{"formula": "cesium palladium tungsten oxide (Cs2PdWO6)", "sg": "P-3m1", "xc": "ML-r²SCAN", "average electron effective mass [m_0]": 6.6}
{"formula": "C12H23NO6", "sg": "P1", "xc": "ML-r2SCAN+rVV10", "average electron effective mass [m_0]": 7.9}
{"formula": "SmY2O4I", "sg": "P4/mmm", "xc": "ML-r²SCAN", "average electron effective mass [m_0]": 0.69}
{"formula": "RbAl3O5", "sg": "P212121", "xc": "ML-r²SCAN", "average electron effective mass [m_0]": 0.44}
{"formula": "Na4Tb3NdAg8Te12", "sg": "R-3", "xc": "ML-r²SCAN", "average electron effective mass [m_0]": 0.71}
{"formula": "Cs5Rb10Al3Ga2O15", "sg": "R3m", "xc": "ML-r²SCAN", "average electron effective mass [m_0]": 0.45}
{"formula": "Ba15Se8S4O3", "sg": "P1", "xc": "ML-r2SCAN+rVV10", "average electron effective mass [m_0]": 0.72}
{"formula": "sodium beryllium antimonide (NaBeSb)", "sg": "P4/nmm", "xc": "ML-r²SCAN", "average electron effective mass [m_0]": 0.48}